Estimates, from a fitted model

compound | ML-estimated melting temperature T_m [K]
SeAu$_2$ | 951
K2CeCl5 | 930
Ba$_3$Cu$_6$Ge$_5$Se$_{14}$ | 1074
K3FeF6 | 1063
cerium phosphide Ce$_4$P$_3$ | 2080
iron iodide FeI$_3$ | 619
Co2B7 | 1756
strontium aluminum chloride Sr$_5$Al$_2$Cl$_{16}$ (No. 68) | 855
intermetallic SrGa | 1105
iron tungsten oxide Fe$_2$WO$_5$ (No. 12) | 1582
Ba3Rh4O9 | 1723
intermetallic AlLa$_2$ | 1156
bismuth phosphide BiP | 775
Ho$_2$Si$_5$Cl$_4$O$_{11}$ | 1290
Na$_2$Nb$_6$SiPb$_3$O$_{21}$ | 1431
lanthanum oxide La$_5$O$_6$ (No. 12) | 2334
GeBi | 579
Rb3EuCl6 | 979
Ba$_3$InAl$_3$Si$_2$O$_{13}$ | 1879
intermetallic Nd$_{0.5}$La$_{0.5}$ | 1228
C$_{50}$N$_2$ | 1857
intermetallic Zr$_{0.95}$Ga$_{0.05}$ | 1723
SiIN | 1084
ZrH4 | 1079
intermetallic KBi | 815
silver aluminum selenide Ag$_3$AlSe$_3$ | 1068
intermetallic SmCe$_3$ | 928
intermetallic LiRu$_3$ | 1697
KSc3F10 | 1306
intermetallic La$_{0.49}$Rb$_{1.51}$ | 441
Fm-3m NdTl3Br6 | 756
Ca0.79Ba0.21F2 | 1510